Wherever a method is named below, the value is a machine-learned estimate of what it would give, not a calculation or measurement. Some random noise has been added.

Surrogate r2SCAN best-site segregation energy (interface minus semiconductor interior) for Ge on a host lattice site at an interface site in the W5Si3/Si(111) stack (remark: an idealized interface): about -0.1 eV.
Method: surrogate r2SCAN; property: segregation energy (best interface site versus semiconductor bulk, negative values favour pile-up); structure: an extra W atom between lattice sites at the interface that Si(001) forms with amorphous Ta0.6Si0.4O2.3 (remark: an idealized interface; a learned potential made the glass); value: about 0.4 eV.
As for one C atom in place of a host Ge atom and interstitial Ag on neighbouring sites in rutile GeO2, the pairing energy (isolated neutral defects minus neutral pair, positive if bound) with surrogate HSE06 comes out at about 3.0 eV.
The surrogate HSE06 value of the binding energy (drop in energy from two distant neutral defects to one neutral pair) for the first-neighbour pair formed by Si on the Ga sublattice and Mg at a site normally held by Ga in GaP is 2.5 eV.
Evaluating the relaxed separation work (lower of the values for leaving the impurity on the film or on the substrate) for Ag(111) on Sr-ended orthorhombic perovskite-type SrHfO3(010) with 0.43 ML of B between them (remark: this method failed a lab check: a work of adhesion's change between two substrates) with surrogate r2SCAN+rVV10 gives about 1.8 J/m².
Q: What is the surrogate r2SCAN relaxed work of separation (impurity left on the energetically preferred surface) for the Cr(110)-on-matlockite-type LaOBr(001) interface carrying 10.7 atoms of S per square nanometre (remark: not checked against measurements)? A: 0.2 J/m2.
Within surrogate HSE06, the complex binding energy (sum of the two neutral formation energies minus that of the neutral pair) for the Mo-on-Ge substitution and substitutional Bi on the Ge site on neighbouring sites in quartz-type GeO2 comes to 5.49 eV.
Result for the nearest-neighbour pair of the Sb_Si substitutional defect and Li occupying one Si site in SiGe (F-43m), surrogate HSE06 level, defect-pair binding energy (all species neutral, positive for attraction): 1.4 eV.
